Calculated results with some random noise added

formula & system & theory & fixed-charge binding energy (q = -3) [eV] \\
\hline
monoclinic HfO2 & nearest-neighbor pair of a Ti atom occupying a Hf site and substitutional Mg on the Hf sublattice & approximate HSE06 & -0.76 \\